crystal & symmetry & system & functional & result \\
\hline
Cu-Pd compound CuPd & Immm & (100) surface plane & ML-r²SCAN & E$_{ad}$ of S using r²SCAN -1.7 eV \\
CaAu2SnS4 & I222 & (001) surface & an ML model of the study of adsorption in HSE06+D4 (starting from r²SCAN's structures) & HSE06-D4 E$_{ad}$ of O 1.9 eV \\
Fe-Ni-Pt compound Fe$_{6}$NiPt & P4/mmm & (104) surface plane & ML-r²SCAN & E$_{ad}$ of H using r²SCAN -0.7 eV \\
TbSnGe (terbium tin germanide) & Cmcm & (100) surface plane & an ML model of the study of adsorption in HSE06+D4 (starting from r²SCAN's structures) & HSE06-D4 E$_{ad}$ of O -1.5 eV \\